AuF4 (P2_1/c) by ML-HSE → estimated band gap 2.52 eV
CaHo2S4 (Pnma) by ML-HSE (remark: 4f levels left out) → estimated band gap 2.50 eV
BaInF5 (Immm) by ML-HSE → estimated band gap 7.07 eV
Na2CaCl4 (Pbam) by ML-HSE → estimated band gap 6.61 eV
Rb2Mg3W6O16 (P-3m1) by ML-HSE → estimated band gap 2.80 eV
LiLuF4 (Pbcn) by ML-HSE → estimated band gap 9.86 eV
Cs2NiGeTe3O4 (P-1) by ML-HSE → estimated band gap 1.64 eV
Ag4Cu5O10 (C2/m) by ML-HSE → estimated band gap 0.00 eV
Ag6Al7O12 (P-31m) by ML-HSE → estimated band gap 0.00 eV
MgGaAlON2 (Cmc2_1) by ML-HSE → estimated band gap 3.95 eV
Sn4Te3Se (Cmmm) by ML-HSE → estimated band gap 0.00 eV
AlIrBr6 (C2) by ML-HSE → estimated band gap 3.26 eV